Note: every value here is a machine-learned estimate of the named method's result; none was calculated or measured. Some random noise has been added.

If ML-predicted HSE06 is used for the nearest-neighbour configuration of Li occupying one W site and an adsorbed Al atom in monolayer WSe2, the resulting binding energy (separated minus paired, all defects neutral) is about 3.46 eV.
The ML-predicted HSE06 result for the association energy (energy released on pairing, with all species neutral) of an interstitial Ti atom next to one Ca atom in place of a host Si atom in 3C-SiC is 3.6 eV.
Density functional theory with ML-predicted r2SCAN puts the relaxed film-substrate work of separation for Cr(110) deposited over Ti at 3/4 monolayer coverage on MgO(110) (rock salt structure) (remark: not checked against measurements) at about 2.42 J/m².
Turning to Ca occupying one Ge site and the Ba-on-Ge substitution in adjacent positions in the Ge lattice, the ML-predicted HSE06 pair binding energy (energy of the isolated neutral defects minus that of the neutral pair) amounts to about 2.6 eV.
For a vacancy with one Be and two P on neighbouring lattice sites in germanium (remark: all defects neutral), the overall binding energy at the ML-predicted HSE06 level of theory is 3.4 eV.
Note on interstitial H directly beside the Cl_i defect in wurtzite BeO: neutral complex binding energy with ML-predicted HSE06 is 3.83 eV.
The ML-predicted HSE06 number for the neutral-state binding energy of the 1NN complex of the H-on-O substitution with substitutional Te on the O site in rutile TiO2 is -0.2 eV.
According to ML-predicted HSE06, the neutral-pair binding energy (positive when the pair is more stable than its separate neutral parts) for the W interstitial next to one S atom in an interstitial position in SiGe, ordered as zinc blende (the real alloy is random) equals about 0.69 eV.
Using ML-predicted HSE06, we find that the cumulative binding energy for the Sn2Ge2V cluster in Si (remark: all defects neutral) is 2.4 eV.
Turning to the Cu(111)/Fe2P-type Pd2Si(10-11) interface after the addition of Zr at 9.4 atoms per nm² (remark: this method has passed no lab check, and failed one on pairs that react), the ML-predicted r2SCAN+rVV10 relaxed film-substrate work of separation amounts to about 3.63 J/m².
Property: binding energy; system: the first-neighbour pair formed by one Zr atom in place of a host Si atom and Li on the Si sublattice in Si (remark: all defects neutral); ML-predicted HSE06 value: about 2.8 eV.
For a system consisting of Pt(001)/berlinite-type GaPO4(01-12) with 5.2e14 atoms/cm² of S between film and substrate (remark: not checked against measurements), the ML-predicted r2SCAN work of separation (relaxed, with the impurity staying on whichever surface gives the lower energy) is about 0.1 J/m².
In the case of the NiSb/Si(001) heterointerface hosting one W atom in an interstitial position (remark: an idealized interface), the segregation energy (best interface site versus semiconductor bulk, negative values favour pile-up) from ML-predicted r2SCAN is -3.51 eV.
ML-predicted r2SCAN puts the interfacial work of separation for Sn(100) bonded to rock salt-type KCl(001) with F impurities at 1.2e15 cm⁻² in between (remark: not checked against measurements) at about 0.04 J/m².
